Estimated by a model fitted to DFT

[ML-predicted r²SCAN+rVV10] Ta5B6(010) on Ni2In3(10-10): work of separation = 3.42 J/m²
[ML-predicted r²SCAN+rVV10] C2/m HgCdO2(010) on I4/mmm OsAl2(001): work of separation = 2.63 J/m²
[ML-predicted r²SCAN+rVV10] Ga(001) on CrSBr(001) (remark: this method failed a lab check: work of separation): work of separation = 0.3 J/m²
[ML-predicted r²SCAN+rVV10] AgCoO2(0001) on KErTe2(11-20): work of separation = 1.55 J/m²
[ML-predicted r²SCAN+rVV10] PbBr2(101) on Sm2O2S(01-11): work of separation = 0.46 J/m²
[ML-predicted r²SCAN+rVV10] FeSe2(101) on Cu2ZnSiTe4(001): work of separation = 0.79 J/m²
[ML-predicted r²SCAN+rVV10] SrCuAs(0001) on HfS2(0001): work of separation = 0.97 J/m²
[ML-predicted r²SCAN+rVV10] Fm-3m Ag(100) on Fd-3m LiZn(100): work of separation = 1.79 J/m²
[ML-predicted r²SCAN+rVV10] TlBiS2(10-14) on cubic GeTe(110): work of separation = 0.49 J/m²
[ML-predicted r²SCAN+rVV10] PaAs(100) on PdAs2(110): work of separation = 1.79 J/m²
[ML-predicted r²SCAN+rVV10] TbHg(110) on TaMoN(001): work of separation = 2.04 J/m²
[ML-predicted r²SCAN+rVV10] P42/mnm MoO2(001) on Pm-3m TiTc(100): work of separation = 3.44 J/m²